Machine-learning estimates, not calculations

- ZnO, Fe atom at an interstitial site [0], wurtzite: surrogate HSE06 migration barrier 0.68 eV
- ZrO2, Sb on interstitial sites carrying total charge +3, tetragonal: ML-predicted r2SCAN migration enthalpy 1.91 eV
- Y3Al5O12 (Ia-3d), vacancy-assisted Se on O sites (with V_O) with charge 0, garnet: surrogate r2SCAN migration enthalpy 3.82 eV
- ZnTe (F-43m), Ga interstitial in the +1 charge state, zinc-blende: surrogate r2SCAN rate-limiting migration barrier 0.99 eV
- GeO2 (P3121), H migration by the interstitial mechanism, α-quartz, charge -1: ML-r2SCAN migration barrier 0.65 eV
- Si3N4 (P63/m), vanadium migration by the interstitial mechanism, β-phase, charge +1: ML-r2SCAN migration barrier 0.6 eV
- SiC (F-43m), vacancy-mediated S diffusion, 3C, on Si's site, paired with a vacancy of Si, charge -1: surrogate HSE06 rate-limiting migration barrier 4.46 eV
- zinc-blende ZnS, Sr_Zn + V_Zn complex, q = -2: ML-predicted r2SCAN activation energy for migration 1.73 eV
- AlAs (F-43m), migration of interstitial Ca, zinc-blende, charge +2: ML-r2SCAN long-range migration barrier 1.49 eV
- Cu2O (Pn-3m), Br interstitial with charge +1, cuprite: ML-estimated r2SCAN rate-limiting migration barrier 0.42 eV
- SiGe (F-43m), Zr interstitial, q = +2, ordered zinc-blende: ML-r2SCAN migration barrier 1.95 eV
- GaSb (F-43m), Be interstitial in the +2 charge state, zinc-blende: ML-r2SCAN long-range migration barrier 0.53 eV